ML estimates (not first-principles results):

We ran ML-r²SCAN+rVV10 on amorphous Si9S91 (at.%) (remark: a learned potential made the glass) and found that its Young's modulus is 11 GPa.